Approximate values: calculated results with some random noise added.

Modelling substitutional Te on the P site at the In₀.₅Al₀.₅P/In₀.₅Ga₀.₅P(001) interface (at a coverage of 0.78 × 10¹⁴ atoms cm⁻²) with approximate r2SCAN, one finds that the interfacial segregation energy relative to bulk In₀.₅Al₀.₅P is about -0.08 eV.
We consider InP(100) covered by LuSi (remark: this method failed its lab check), for which the approximate r²SCAN with HSE06 band edges Schottky barrier height for electrons is 0.09 eV.
Within the approximate HSE06 approximation, the metastable (0/1+) CTL above the VBM for a complex of substitutional C on the O site and substitutional Al on the Ga site in beta-Ga₂O₃ (C2/m) takes the value about 2.2 eV.
For a complex of an interstitial O atom and an interstitial N atom in Si, approximate r2SCAN gives the metastable (0/1+) CTL above the VBM as 0.83 eV.
For the hole barrier from ZrS₂ into PdSe₂ of 1L-PdSe₂/1L-ZrS₂ (remark: this method failed a lab check: barrier for holes), approximate r²SCAN+rVV10 with HSE06 band edges yields -0.8 eV.
Next is a complex of substitutional Sc on the Mg site and substitutional Na on the Mg site in MgO, where approximate HSE06 puts the Eb (isolated defects minus complex) for EF at the CBM at 0.13 eV.
In the case of a complex of an interstitial Li atom and substitutional Zr on the Hf site in m-HfO₂ (remark: some electrons of Zr_Hf–Li_i(0) may be the host's own; some electrons of Zr_Hf–Li_i(-1) may be the host's own), the (1-/0) CTL above the VBM from approximate HSE06 is about 5.0 eV.
For a Σ3(112) grain boundary in Cu with C in hole 1, in a 4-fold cell, approximate r2SCAN gives the mean segregation energy ΔE_seg per point defect as about -0.68 eV.
System: Sc substituting for Al, Ga or In at the In₀.₅Al₀.₅P/In₀.₅Ga₀.₅P(001) interface (at a coverage of 1.55 × 10¹⁴ atoms cm⁻²); functional: approximate HSE06; interfacial segregation energy relative to bulk In₀.₅Al₀.₅P: -0.08 eV.
